compound	functional	remark	work of separation [J/m²]
R-3m Pt3Te4(0001) on Amm2 BaTiO3(010)	ML-r²SCAN+rVV10	this method failed a lab check	0.4
trigonal ZrSe$_{2}$(0001)/trigonal La$_{2}$O$_{3}$(0001)	ML-r²SCAN+rVV10	this method failed a lab check	0.4
hexagonal NbN(10-11)/C49 ZrSi$_{2}$(021)	ML-r²SCAN+rVV10	this method failed a lab check	3.3
tetragonal Ag$_{2}$BaGeS$_{4}$(100)/cubic PbS(100)	ML-r²SCAN+rVV10	this method failed a lab check	0.4
Pm-3m ThRh3(100) on Fm-3m Ir(100)	ML-r²SCAN+rVV10	this method failed a lab check	5.7
cubic V$_{3}$Sn(100)/orthorhombic ScSi(001)	ML-r²SCAN+rVV10	this method failed a lab check	2.9
hexagonal BaAg$_{5}$(0001)/hexagonal ZnS(0001)A [4H polytype]	ML-r²SCAN+rVV10	this method failed a lab check	1.2
tetragonal Pt$_{2}$Si(112)/tetragonal HfH$_{2}$(101)	ML-r²SCAN+rVV10	this method failed a lab check	2.9